Q: What does ML-r2SCAN+rVV10 with HSE06 band edges give for tetragonal ZrO2(001)/cubic ZrO2(110)?
A: The hole barrier from the film into the substrate is -0.57 eV.

Q: What does ML-r2SCAN give for Cu2InSbS4 in I-42m (at 300 K)?
A: The lattice thermal conductivity without isotope scattering is 2.33 W/(m K).

Q: What does ML-r2SCAN+rVV10 give for the Tm(0001)/GaAs(100) interface (remark: this method failed a lab check)?
A: The ideal work of separation (W_sep) is 3.09 J/m².

Q: What does ML-r2SCAN give for RuPt3 in No. 194?
A: The plasma frequency ω_p is 5.38 eV.

Q: What does ML-r2SCAN give for BaAu5P2 in No. 71?
A: The plasma frequency ω_p is 3.88 eV.

Q: What does ML-r2SCAN+rVV10 with HSE06 band edges give for Sr-terminated SrZrO3(101) (orthorhombic perovskite type) covered by Ga(010)?
A: The electron Schottky barrier is 1.42 eV.

Task: estimate the ML-PBEsol result for Sr2CaPt2 in No. 127.
Answer: K_0 51.8 GPa

Task: estimate the ML-r2SCAN with HSE06 band edges result for Cd-site In in CdAl2S4 in No. 62 (remark: further charges may be stable).
Answer: acceptor ionization energy (0/-1) 2.85 eV

Task: estimate the ML-HSE06 result for Rb2MnP2O7 in No. 136.
Answer: predicted E_gap 5.16 eV

Q: What does ML-r2SCAN give for Pt3In/HfO2, with 4.5 interfacial O atoms per nm² (remark: a learned potential made the glass)?
A: The work of separation W_sep without relaxation is 2.67 J/m².

Q: What does ML-r2SCAN give for Mn2IrRhSn2 in No. 6?
A: The E_form is -0.39 eV atom⁻¹.

Task: estimate the ML-r2SCAN result for the (10-11) surface of CrSn2 in P6/mmm.
Answer: specific surface energy 0.64 J/m²

Q: What does ML-r2SCAN give for (Gd,V)O_x-inserted amorphous SiO2/HfO2 (inserted cations: 75% Gd, 25% V) (remark: a learned potential made the glass; this method failed a lab check; the HfO2 is largely crystalline)?
A: The threshold-voltage change (ΔV_TH) is -0.342 V.

Q: What does ML-r2SCAN+rVV10 give for a-Ge51Lu17S16Se16 (remark: a learned potential made the glass)?
A: The formation energy per atom (E_form) is -0.53 eV atom⁻¹.

Q: What does an ML model of a dielectric-dependent hybrid + spin-orbit coupling give for the LaAlO3/LaGa0.5In0.5O3 interface, (001) orientation, at the in-plane lattice constant of KNb0.5Sb0.5O3 (remark: this method failed a lab check)?
A: The hole barrier from LaAlO3 into LaGa0.5In0.5O3 is 0.18 eV.

Q: What does ML-r2SCAN give for a dilute Cr solute in Ru in P63/mmc?
A: The solution energy referenced to the solute's elemental chemical potential is 0.19 eV.